Machine-learning estimates, not calculations

Task: estimate the surrogate r2SCAN+rVV10 result for tetragonal TiSb2(112) on body-centered cubic W(110).
Answer: interface separation energy 3.3 J/m²

Q: What does surrogate r2SCAN+rVV10 give for tetragonal Cr5B3(112) on hexagonal Nd(0001)?
A: The interface separation energy is 3.6 J/m².

Task: estimate the surrogate r2SCAN+rVV10 result for NaCl-type ThP(100) on A15 Nb3Te(100).
Answer: interface separation energy 2.3 J/m²

Task: estimate the surrogate r2SCAN+rVV10 result for Cu3Au-type NbIr3(100) on B2 SmRh(100).
Answer: interface separation energy 5.1 J/m²

Task: estimate the surrogate r2SCAN+rVV10 result for Mg(0001) deposited on anatase-structured TiO2(001) (remark: this method failed a lab check: a work of adhesion's change between two substrates).
Answer: work of interfacial separation per unit area 1.2 J/m²

Q: What does surrogate r2SCAN+rVV10 give for trigonal PtSe2(0001) on rhombohedral Sb(0001)?
A: The interface separation energy is 0.4 J/m².

Task: estimate the surrogate r2SCAN+rVV10 result for hexagonal perovskite Ba5Nb4O15(0001) on rhombohedral CaPtF6(01-12).
Answer: interface separation energy 0.6 J/m²

Q: What does surrogate r2SCAN+rVV10 give for Au(111) deposited on NaF(110) (remark: this method failed a lab check: a work of adhesion's change between two substrates)?
A: The work of interfacial separation per unit area is 0.5 J/m².

Task: estimate the surrogate r2SCAN+rVV10 result for orthorhombic Ag3PS4(100) on wurtz-stannite AgCd2GaS4(100).
Answer: interface separation energy 0.6 J/m²

Q: What does surrogate r2SCAN+rVV10 give for orthorhombic Ag3Sn(100) on orthorhombic Pd3Te2(010)?
A: The interface separation energy is 1.7 J/m².

Task: estimate the surrogate r2SCAN+rVV10 result for L12-ordered CuAu3(100) on cubic ScAuSn(100) (remark: this method failed a lab check: work of separation).
Answer: interface separation energy 2.6 J/m²

Task: estimate the surrogate r2SCAN+rVV10 result for cubic TiN(100) on monoclinic Te2O5(100) (remark: this method failed a lab check: work of separation).
Answer: interface separation energy 2.7 J/m²

Task: estimate the surrogate r2SCAN+rVV10 result for orthorhombic ZrGe2(010) on hexagonal NbAu2(10-11).
Answer: interface separation energy 3 J/m²

Q: What does surrogate r2SCAN+rVV10 give for Fm-3m Rb2SnCl6(100) on Fm-3m SrO(100)?
A: The interface separation energy is 0.2 J/m².

Task: estimate the surrogate r2SCAN+rVV10 result for orthorhombic SrZnO2(001) on cubic CdF2(111).
Answer: interface separation energy 1.8 J/m²

Q: What does surrogate r2SCAN+rVV10 give for Ca(001) deposited on YPO4(100) (remark: this method failed a lab check: a work of adhesion's change between two substrates)?
A: The work of interfacial separation per unit area is 1 J/m².

Task: estimate the surrogate r2SCAN+rVV10 result for zircon-type ZrSiO4(110) on NaCl-type NaI(100).
Answer: interface separation energy 0.3 J/m²

Task: estimate the surrogate r2SCAN+rVV10 result for K(110) deposited on InTaO4(010) (remark: this method failed a lab check: a work of adhesion's change between two substrates).
Answer: work of interfacial separation per unit area 1.2 J/m²

Q: What does surrogate r2SCAN+rVV10 give for P63/mcm Hf5Ge3(10-10) on P21/c La2Si2O7(011) (remark: this method failed a lab check: work of separation)?
A: The interface separation energy is 1.6 J/m².

Task: estimate the surrogate r2SCAN+rVV10 result for orthorhombic CoB(001) on orthorhombic Pd7Se4(110).
Answer: interface separation energy 3.2 J/m²

Task: estimate the surrogate r2SCAN+rVV10 result for CaCu5-type YCo5(10-10) on HfO2(010) (Pbca) (remark: this method failed a lab check: work of separation).
Answer: interface separation energy 1.8 J/m²

Task: estimate the surrogate r2SCAN+rVV10 result for NaCl-type InTe(100) on tetragonal Zr2Ni(110).
Answer: interface separation energy 2.5 J/m²

Q: What does surrogate r2SCAN+rVV10 give for hexagonal Zn(0001) on cubic KBr(100) (remark: this method failed a lab check: work of separation)?
A: The interface separation energy is 0.3 J/m².

Q: What does surrogate r2SCAN+rVV10 give for orthorhombic LaAsTe(100) on cubic AlAs(100)?
A: The interface separation energy is 1 J/m².

Q: What does surrogate r2SCAN+rVV10 give for Pnma SrV2O6(100) on P-3m1 SrMg2N2(0001)?
A: The interface separation energy is 0.6 J/m².

Task: estimate the surrogate r2SCAN+rVV10 result for orthorhombic FeAl3Si2(100) on half-Heusler YNiSb(110) (remark: this method failed a lab check: work of separation).
Answer: interface separation energy 2.2 J/m²

Task: estimate the surrogate r2SCAN+rVV10 result for cubic VN(100) on pyrochlore Bi2Ir2O7(100).
Answer: interface separation energy 1.4 J/m²

Task: estimate the surrogate r2SCAN+rVV10 result for cubic ZrMo2(100) on tetragonal Zr5Te4(110).
Answer: interface separation energy 2.1 J/m²

Q: What does surrogate r2SCAN+rVV10 give for cubic KBr(110) on hexagonal BeO(11-20)?
A: The interface separation energy is 0.4 J/m².

Task: estimate the surrogate r2SCAN+rVV10 result for P21/c MoO2(100) on Pnma LaGaO3(110) (remark: this method failed a lab check: work of separation).
Answer: interface separation energy 1.8 J/m²

Task: estimate the surrogate r2SCAN+rVV10 result for tetragonal WSi2(101) on inverse perovskite Ti3InN(110).
Answer: interface separation energy 4.8 J/m²

Task: estimate the surrogate r2SCAN+rVV10 result for rhombohedral RbLaO2(0001) on hexagonal CuScO2(10-10).
Answer: interface separation energy 0.3 J/m²